# Predictions of a model fitted to DFT (not simulated directly)

We ran ML-r²SCAN+rVV10 on Fe3Tl6TeSe9O2 in P2_1 (at 300 K) and found that its isotopically pure lattice thermal conductivity is 0.303 W/(m K).